| crystal | space group | functional | remark | result |
|---|---|---|---|---|
| MgY<sub>2</sub>F<sub>8</sub> | Fmm2 | ML-r²SCAN | - | maximum polar LO phonon wavenumber 601 cm^-1 |
| Ge<sub>3</sub>P<sub>2</sub>Pt | P6<sub>3</sub> | ML-r²SCAN | - | mean polar LO phonon energy 31.3 meV |
| Ti<sub>4</sub>Rh<sub>7</sub>Ge<sub>6</sub> | Im-3m | ML-r²SCAN | - | absorptance averaged over the solar spectrum in the opaque limit 44.2 % |
| Zn<sub>4</sub>As<sub>2</sub>O | I4/mmm | ML-r²SCAN | - | dimensionless Fröhlich hole–phonon coupling constant 0.91 |
| La<sub>3</sub>AlTe<sub>6</sub> | Cmc2<sub>1</sub> | ML-HSE | - | cell volume per atom 36.9 Å^3/atom |
| BaZn<sub>2</sub>Al | P6<sub>3</sub>/mmc | ML-r²SCAN | - | R at λ = 550 nm 48.9 % |
| C<sub>20</sub>H<sub>14</sub>F<sub>4</sub>N<sub>4</sub>O<sub>2</sub> | P-1 | ML-r2SCAN+rVV10 | - | lateral contraction ratio ν 0.315 |
| BaCuScTe<sub>2</sub>Se | P2<sub>1</sub>/c | ML-r2SCAN+rVV10 and r2SCAN | - | intensity of the strongest infrared line 460 km/mol |
| FrKI2 | R-3m | ML-r2SCAN+rVV10 | - | F<sub>vib</sub>(600 K) -305 meV atom⁻¹ |
| scheelite-type CaMoO<sub>4</sub>(112) covered by Co(0001) | - | ML-r2SCAN+rVV10 | this method failed a lab check | min(W<sub>sep</sub>, 2γ_metal) 0.94 J/m² |
| K8Na8Ta2N8O | Pnma | ML-r2SCAN shifted to the HSE06 gap | - | photovoltaic efficiency limit of a 0.5 μm film from direct optical transitions 4.8 % |
| La<sub>6</sub>Mg<sub>2</sub>N | Fm-3m | ML-r²SCAN | - | cell volume per atom 31.5 Å^3/atom |
| ZnIBr | C2/m | ML-r2SCAN shifted to the HSE06 gap + spin-orbit coupling | - | static electronic birefringence 0.104 |
| MgY(CO<sub>3</sub>)<sub>2</sub> | R-3 | ML-r2SCAN+U and HSE06 | - | strongest IR peak position 1449 cm^-1 |
| Cs2Pd2NpSe4 | C2/m | ML-r2SCAN+rVV10 | - | elastic modulus 43.5 GPa |
| BaSm<sub>2</sub>ZnO<sub>5</sub> | Pnma | ML-r²SCAN | - | zero-point vibrational energy 49.0 meV atom⁻¹ |